Estimates, from a fitted model

For each compound: ML-estimated refraction index; ML-estimated melting point [kelvins]; ML-estimated enthalpy of formation ΔH_f [eV/atom]; ML-estimated volume per atom [Å³]; ML-estimated highest phonon frequency [THz]
Cs<sub>2</sub>MgFeF<sub>7</sub> (cesium magnesium iron fluoride) (Imma) 1.50, 1100, -3.18, 16.5, 17
Si<sub>3</sub>Bi<sub>4</sub>S<sub>12</sub> 3.06, 1100, -0.54, 24, 17
K<sub>3</sub>MnPCO<sub>7</sub> 1.56, 1100, -2.29, 14.4, 44
Pbcm SrCuCO<sub>3</sub>F<sub>2</sub> 1.67, 1100, -2.35, 11.5, 47
P-3m1 Ni(HS)2 2.40, 850, -0.34, 13.1, 71
K<sub>3</sub>Li<sub>3</sub>Mn<sub>2</sub>B<sub>3</sub>F<sub>19</sub> 1.33, 810, -3.16, 12.8, 31
LiCo(SiO<sub>3</sub>)<sub>2</sub> 1.79, 1600, -2.62, 10.0, 32
LuScO<sub>3</sub> (lutetium scandium oxide) 2.08, 2400, -3.91, 12.0, 20
Bi<sub>3</sub>SbSe<sub>4</sub>F<sub>6</sub> 2.69, 810, -1.44, 21, 12
Zn<sub>2</sub>PO<sub>4</sub>F 1.67, 1400, -2.37, 11.3, 36
BeZn<sub>8</sub>Fe<sub>2</sub>O<sub>11</sub> (beryllium zinc iron oxide) 1.98, 1800, -1.86, 11.6, 21
Y2Sn4Te3O17 2.03, 1400, -2.06, 13.6, 23
KCrGe<sub>2</sub>O<sub>6</sub> 1.82, 1600, -2.12, 12.9, 27
Si0.206Sn0.824Te 4.20, 840, -0.28, 31, 6.0
K2GeO3 1.60, 1300, -2.08, 17.2, 24
CaGe<sub>2</sub>(BS<sub>4</sub>)<sub>2</sub> 2.29, 1100, -0.80, 21, 21
K<sub>6</sub>Mn<sub>2</sub>B<sub>4</sub>SO<sub>16</sub> 1.69, 1100, -2.27, 13.5, 42
LaSr0.3Pb0.7CoO4 2.33, 1700, -2.32, 13.3, 19
K<sub>6</sub>Sm<sub>2</sub>Nb<sub>5</sub>GaO<sub>20</sub> 1.95, 1600, -2.87, 15.1, 26
CuS<sub>2</sub>O<sub>6</sub>F<sub>2</sub> 1.52, 500, -1.48, 13.6, 43
Na<sub>2</sub>CoCl<sub>4</sub> (sodium cobalt chloride) (Pnma) 1.61, 730, -1.66, 23, 9.6
MnH₂SnO₂F₃ 1.66, 780, -2.01, 11.8, 57
F7Mg2Rb3 1.42, 1100, -3.47, 15.4, 14
Sr<sub>0.9</sub>Pb<sub>0.1</sub>O (strontium lead oxide) 1.99, 2100, -2.85, 17.2, 11